Estimates, from a fitted model

Each compound, then its ML-estimated v_L [km/s]
Be2SeO4 = 5.9
Au0.95Bi0.05 = 3.13
CdTa2O6 = 5.5
SrH2S2 = 3.80
Xe0.95Eu0.05 = 1.76
Y2As7N12 = 5.7
InZr3BN (space group P63/mmc, #194) = 6.2
SrFe2Sb2 (space group I4/mmm) = 3.76
Ni2SiH2O5 = 6.6
MoAsTa3 = 4.85
K8Zn17.5Cu0.5Sb28 = 3.45
Ca2.96Mg0.04Fe1.92Al0.08Si3O12 = 8.5
Ho2CuO12Si4 (space group P-1, #2) = 6.0
MoGe = 5.9
Eu2S3 = 4.18
Ag2Se0.97S0.03 = 3.09
PtI2 = 2.16
GaCu0.14Ag0.86Te2 = 3.44
TbAl2Pd4.96Pt0.04 = 4.88
HoSi9Pt18 = 4.40
CoNb2C = 6.4
Cu2In0.1Ge0.9Te3 = 3.41
Sr0.42Pt4Sb9.65Sn2.35 = 3.78
Ga5Pt = 4.13